ML-DFT-r2SCAN predicts that Li4PdB2 in P-6m2 has a predicted band gap of 0.00 eV.